A fitted model's guesses for possibly hypothetical materials (not calculations).

ML-r²SCAN+U shifted to the HSE06 gap run on orthorhombic Ag2 O4 V1 (Pnma) finished: double refraction for 589 nm light = 0.8
ML-r²SCAN+U shifted to the HSE06 gap run on tetragonal Cl17 Mn6 Na5 (I-42m) finished: double refraction for 589 nm light = 0.006
ML-r²SCAN shifted to the HSE06 gap run on MgSc2S4 (Cmc21) finished: double refraction for 589 nm light = 0.08
an ML model of an independent-particle absorption spectrum (r²SCAN, shifted to G0W0's gap) run on tetragonal Ge1 P1 Si2 (I-42d) finished: double refraction for 589 nm light = 0.11